Neural-network predictions for real and hypothetical materials (not calculations).

With ML-r2SCAN with HSE06 band edges, we obtain for Cl substituting for O (Cl$_\text{O}$) in CoLaO$_{3}$ (space group No. 62) (remark: further charges may be stable) a donor level (1+/0) above E$_{v}$ of 2.19 eV. With ML-HSE, we obtain for Pt on Ti's site in La2MgTiO6 (space group P21/c) (remark: further charges may be stable) a donor level (1+/0) above E$_{v}$ of 0.77 eV. With ML-HSE, we obtain for Sm substituting for Cd (Sm$_\text{Cd}$) in ordered Cd$_{0.5}$Zn$_{0.5}$Te (space group No. 122) (remark: further charges may be stable; 4f levels left out) a donor level (1+/0) above E$_{v}$ of 1.87 eV. With ML-r2SCAN+rVV10 with HSE06 band edges, we obtain for S on Cl's site in TlGeCl3 (space group Pc) (remark: further charges may be stable) a donor level (1+/0) above E$_{v}$ of 0.72 eV. With ML-r2SCAN with HSE06 band edges, we obtain for interstitial H in Sc2WO6 (space group P42/mnm) (remark: further charges may be stable) a donor level (1+/0) above E$_{v}$ of 3.27 eV. Calculations on a Mo-on-Se antisite (Mo$_\text{Se}$) in cubic Mo$_{4}$GaSe$_{8}$ with ML-HSE (remark: further charges may be stable) yield a donor level (1+/0) above E$_{v}$ of 0.51 eV. With ML-DD-RSH-CAM, we obtain for an interstitial H atom (H$_\text{i}$) in ordered GaAs$_{0.75}$P$_{0.25}$ (space group No. 25) (remark: further charges may be stable) a donor level (1+/0) above E$_{v}$ of 1.03 eV. Calculations on Sc substituting for Zn (Sc$_\text{Zn}$) in Zn$_{2}$Si$_{2}$SbAs$_{3}$ (space group No. 5) with ML-HSE (remark: further charges may be stable) yield a donor level (1+/0) above E$_{v}$ of 1.18 eV. Calculations on S substituting for N (S$_\text{N}$) in MgSiN$_{2}$ (space group No. 194) with ML-r2SCAN with HSE06 band edges (remark: further charges may be stable) yield a donor level (1+/0) above E$_{v}$ of 4.68 eV. Calculations on a vacant Br site (Vac$_\text{Br}$) in Sc$_{3}$O$_{4}$Br (space group No. 63) with ML-HSE (remark: further charges may be stable) yield a donor level (1+/0) above E$_{v}$ of 4.26 eV. With ML-r2SCAN+rVV10 with HSE06 band edges, we obtain for erbium at the lead position in lead selenide (PbSe) (space group Fm-3m, #225) (remark: further charges may be stable; 4f levels left out) a donor level (1+/0) above E$_{v}$ of 0.72 eV. Calculations on S substituting for N (S$_\text{N}$) in MoScN$_{3}$ (space group No. 11) with ML-r2SCAN with HSE06 band edges (remark: further charges may be stable) yield a donor level (1+/0) above E$_{v}$ of 2.02 eV. With ML-r2SCAN with HSE06 band edges, we obtain for Sb on Ge's site in Al6Ge5 (space group R-3c) (remark: further charges may be stable) a donor level (1+/0) above E$_{v}$ of 0.83 eV. With ML-HSE, we obtain for Br substituting for S (Br$_\text{S}$) in Rb$_{2}$S$_{2}$ (space group No. 189) (remark: further charges may be stable) a donor level (1+/0) above E$_{v}$ of 0.77 eV. With ML-r2SCAN with HSE06 band edges, we obtain for F substituting for S (F$_\text{S}$) in Ga$_{2}$AlLi$_{3}$S$_{6}$ (space group No. 15) (remark: further charges may be stable) a donor level (1+/0) above E$_{v}$ of 2.56 eV. With ML-r2SCAN+rVV10 with HSE06 band edges, we obtain for Ca substituting for Y (Ca$_\text{Y}$) in Sc$_{2}$YNa$_{3}$Se$_{6}$ (space group No. 12) (remark: further charges may be stable) a donor level (1+/0) above E$_{v}$ of 0.02 eV.